Surrogate-model predictions

| Compound | Space group | System | Functional | Remark | Result |
|---|---|---|---|---|---|
| tetragonal germanium dioxide | - | substitutional As impurity at the Ge site neighboring a substitutional In impurity at the Ge site (AsGe–InGe) | ML-HSE | shallow levels aren't counted | ε(+/0) − Ev 0.07 eV |
| diamond-cubic Ge | Fd-3m | Zn on Ge's site next to a vacancy of Ge | ML-HSE | - | pair binding energy (neutral pair from neutral constituents, positive if bound) 1.34 eV |